HfO2/Bi3Ba interface, with 2 O/nm² at the interface by ML-r²SCAN (remark: a learned potential made the glass) -> unrelaxed work of separation 2.03 J/m²
Al2O3/crystalline Ni3Pt interface, with 2 O/nm² at the interface by ML-r²SCAN (remark: a learned potential made the glass) -> unrelaxed work of separation 1.58 J/m²
HfO2/largely disordered BaRu interface, with 2 O/nm² at the interface by ML-r²SCAN (remark: a learned potential made the glass) -> unrelaxed work of separation 2.71 J/m²
HfO2/Zr3Y interface by ML-r²SCAN (remark: a learned potential made the glass) -> unrelaxed work of separation 3.60 J/m²
HfO2/crystalline WAlC2 interface, with 2 O/nm² at the interface by ML-r²SCAN (remark: a learned potential made the glass) -> unrelaxed work of separation 3.20 J/m²
Re3Al on amorphous SiO2 by ML-r²SCAN (remark: a learned potential made the glass) -> unrelaxed work of separation 1.14 J/m²
ZrO2/Sb3Ta interface by ML-r²SCAN (remark: a learned potential made the glass) -> unrelaxed work of separation 0.37 J/m²
ZrO2/Pd3Cu interface, with 7 O/nm² at the interface by ML-r²SCAN (remark: a learned potential made the glass) -> unrelaxed work of separation 2.18 J/m²
SiO2/AuNb interface by ML-r²SCAN (remark: a learned potential made the glass) -> unrelaxed work of separation 0.27 J/m²
SiO2/Os3Y interface by ML-r²SCAN (remark: a learned potential made the glass) -> unrelaxed work of separation 1.86 J/m²
Rh3Ir on amorphous HfSiO4 with 4.5 O/nm² between them by ML-r²SCAN (remark: a learned potential made the glass) -> unrelaxed work of separation 1.08 J/m²
Al2O3/crystalline RuZn interface by ML-r²SCAN (remark: a learned potential made the glass) -> unrelaxed work of separation 1.24 J/m²